Values estimated by a neural network (not calculations)

ML-r²SCAN predicts that the (102) surface of ZnSiN2 [I-42d] (from the bulk band edges) has a valence band maximum below the vacuum level of 6.6 eV.